1. In2Mg2Ca5 in Cmce: ML-DFT (r2SCAN) ρλ product along the least favorable axis 30 ×10⁻¹⁶ Ω m²
2. V2Se3O12 in C2/c: ML-r2SCAN+U maximum phonon wavenumber 1009 cm^-1
3. Ir2Cr in Pnma: ML-DFT (r2SCAN) interband contribution to ε_2 at 5 eV 11
4. Mo7TiBa24O48 in P1: ML-DFT (r2SCAN) E_coh 5.7 eV/atom